Estimates from a network trained on simulations for materials that may not exist (not simulated directly).

compound  space group  case  method  remark  result
Cd0.0625Zn0.9375O/In0.1875Al0.5Ga0.3125N on ZnO(0001)  -  -  ML-HSE06 + SOC  this method failed a lab check  electron barrier from the first layer into the second 0.5 eV
Ga0.47Sc0.31Ta0.22O1.72 glass  -  -  ML-r2SCAN  a learned potential made the glass  estimated gap with tail states 3.8 eV
crystalline Ti gate electrode on amorphous ZrO2, with 7 O/nm² at the interface  -  -  ML-r2SCAN  a learned potential made the glass  unrelaxed work of separation 4.1 J/m²
Sm2S3  Pnma, orthorhombic  S/Sm site exchange, charge: 0  ML-r²SCAN+rVV10  -  energy to exchange two nearby atoms 6.0 eV
Zn15Ge5C4  P4/m, tetragonal  -  ML-r2SCAN  -  estimated band gap 0.0 eV
K2H14SeO7  Fm-3m  -  ML-r²SCAN+rVV10  -  estimated band gap 3.9 eV
Er3NiAlS7  Cc, monoclinic  for T = 300 K  ML-r2SCAN  -  isotopically pure lattice thermal conductivity 1.3 W/(m K)
LiNbN2  Pnma  (102) surface  ML-r2SCAN  -  ionization potential 5.1 eV
a-SiO2/a-HfO2 heterostructure with a ternary oxide interlayer of 50 cation% Sc and 50 cation% Pm  -  -  ML-r2SCAN  a learned potential made the glass; this method failed a lab check; the HfO2 is largely crystalline  threshold shift -0.36 V
H23C24S9N13  C2/c, monoclinic  temperature: 300  ML-r²SCAN+rVV10  -  mean lattice thermal conductivity with one isotope of each element at 300 K by the Boltzmann equation in r2SCAN 1.2 W/(m K)
CaHCl bilayer  -  -  ML-r²SCAN+rVV10  this method failed a lab check  work of separation 0.36 J/m²
cubic KZnF3(110) on cubic AlAs(110)  -  -  ML-r²SCAN+rVV10  this method failed a lab check  work of separation 1.4 J/m²
crystalline NiW gate electrode on amorphous Al2O3  -  -  ML-r2SCAN  a learned potential made the glass; this method failed a lab check  effective work function 4.4 eV
La2WO6  P212121  C on O's site, in the growth that favours it most  ML-r²SCAN with HSE06 band edges  further charges may be stable  formation energy with Fermi level in mid gap 2.2 eV
Ti2SnC  P63/mmc  -  ML-PBEsol  -  bulk modulus 147 GPa
Ba2In2(B2O5)(BO3)2  P21/c  -  ML-r2SCAN  -  bulk modulus 97 GPa
Hf2Al10Ag2B2Pd  P4mm  (111) surface  ML-PBEsol  -  work function 4.3 eV
Rb2RaCaTb2Se6  P2, monoclinic  -  ML-HSE06  4f levels left out  estimated band gap 2.7 eV
BaZnV2O7  P21/c, monoclinic  -  ML-DD-r²SCANH with spin-orbit coupling  -  estimated band gap 5.9 eV
amorphous Lu0.6Ga0.4O1.5 on a GaN substrate  -  -  ML-r²SCAN with hybrid band edges  a learned potential made the glass; this method failed a lab check  electron barrier 1.0 eV
YPdAg2  Pmmn  -  ML-r2SCAN  -  shear modulus 31 GPa
amorphous SiO2/HfO2 with an oxide layer of 75% Be and 25% Tb  -  -  ML-r2SCAN  a learned potential made the glass; this method failed a lab check; the HfO2 is largely crystalline  threshold shift -0.09 V
amorphous Si74Fe26 oxynitride with 40% N  -  -  ML-r²SCAN+rVV10  a learned potential made the glass  density 3.2 g/cm³
SrPbTeO6  P-31c  -  ML-r2SCAN  -  static dielectric constant 10
Ru3W gate electrode on amorphous Al2O3  -  -  ML-r2SCAN  a learned potential made the glass; this method failed a lab check  effective work function 4.4 eV
Si0.61Al0.17B0.14Ba0.08OxNy glass (N/(N+O) = 0.21)  -  -  ML-r²SCAN+rVV10  a learned potential made the glass  density 2.8 g/cm³
Au(111) on SrF2(111) (fluorite structure)  -  -  ML-r²SCAN+rVV10 with HSE06 band edges  -  electron barrier 4.5 eV
Ge3S2Se  C2/m, monoclinic  -  ML-r²SCAN+rVV10  -  estimated band gap 0.0 eV
Rh2Al7HgSn8Bi2  R-3m, rhombohedral  (0001) facet  ML-r2SCAN  -  work function 4.3 eV
junction between Si1−xGex (x = 0.875) and Si1−xGex (x = 0.90625), strained to Si (001)  -  -  ML-HSE06 + SOC  this method failed a lab check  electron barrier from the first layer into the second 0.0 eV
Ge14F10Cl4  P21, monoclinic  -  ML-HSE06  -  estimated band gap 1.3 eV
RaSr3Ti4O12  I4mm, tetragonal  -  ML-HSE06  -  formation energy -3.2 eV per atom